These calculated values have been blurred a little, so none is exact.

Using approximate HSE06, we find that the metastable charge-state transition level (-/2-) under the CBM for the (V_Si–V_Si) defect complex in zinc-blende silicon carbide (remark: v_Si–v_Si(-2) can rearrange into a lower defect) is about 0.3 eV.
For Pnma SrCaGe(001) on F-43m GaP(100), we find the approximate r²SCAN+rVV10 with HSE06 band edges conduction band step from the substrate to the film to be about -0.37 eV.
According to approximate HSE06, the metastable charge-state transition level (0/-) under the CBM for the (Ge_Si–O_i) defect complex in β-silicon nitride equals about 3.58 eV.
System: the Sc–vacancy pair moving on the Zn sublattice in zinc oxide (P6_3mc, wurtzite, 1- charge state); functional: approximate r2SCAN; migration barrier within the (0 0 1) plane: 1.06 eV.
Within approximate r²SCAN+rVV10 with HSE06 band edges, the conduction band step from the bottom layer to the top layer for antimonene on BiClTe comes to 1.14 eV.
Using approximate HSE06, we find that the Em along [0 0 1] for the Y–vacancy pair moving on the Ti sublattice in titanium dioxide (P4_2/mnm, rutile, 5- charge state) (remark: The guest and the vacancy have formal charges of one sign, so they may repel, and be kept together only by the definition) is about 2.37 eV.
The approximate r2SCAN prediction for the upper bound on the 3D migration barrier of La diffusing interstitially in gallium oxide (C2/m, β-phase, 3+ charge state) (remark: r2SCAN's barrier changed by +0.32 eV from the smaller supercell to the larger, so it may not be converged in the cell's size; In r2SCAN a form with the displaced host atom further from the guest, or the host further rearranged, lies up to 0.8 eV below the lowest compact form; The r2SCAN search in 90 sites also met a path whose top is at only about 1.1 eV) is about 2.4 eV.
Next is Sn substituting for Ge or Si at the Ge/Si(001) heterointerface (1.69×10¹⁴ per cm²), where approximate r2SCAN puts the E(Si site, interior of Si) − E(main interface site) at 0.04 eV.
In the case of Zr diffusing interstitially in silicon carbide (P6_3mc, 4H, 4+ charge state), the migration barrier within the (0 0 1) plane from approximate HSE06 is about 2.11 eV.
The E_bind of the vacancy-impurity complex (attractive if > 0) for the vanadium–vacancy pair moving on the Ta sublattice in tantalum (Im-3m, bcc), according to approximate r2SCAN, is about 0.16 eV.
At the approximate r²SCAN+rVV10 with HSE06 band edges level, the Schottky barrier Φn for a Sc2C (0001) (P-3m1)/LaAsTe (001) (Pnma) stack (remark: this method failed a lab check: a barrier's change between two metals on one substrate) is about -0.4 eV.
This section concerns an Al0.25Ga0.75As0.8125P0.1875/In0.3125Al0.375Ga0.3125As0.8125P0.1875 heterostructure (substrate: GaAs(110)), whose valence band step from the second layer to the first layer in approximate HSE06 + spin-orbit coupling is about 0.0 eV.
The approximate r2SCAN value of the charge-state transition level (-/2-) referenced to the VBM for the (Lu_Hf–W_Hf) defect complex in m-hafnium oxide is 4.46 eV.
Approximate r²SCAN (VASP, relaxed, spin orbit: False) puts the change in electron Schottky barrier height for a-Ti0.50(Si,Ge)0.50/Si0.5Ge0.5 (contact sample 10, dopant: Sb on Ge, plane 4, site 3, NN: 2 Ge, 2 Si) at -0.60 eV.
With exchange and correlation described by approximate r2SCAN, the charge-state transition level (2+/+) referenced to the VBM for the (Si_Ga–Si_Ga) defect complex in ZB gallium arsenide (remark: at or just beyond a band edge in HSE06) is 1.2 eV.
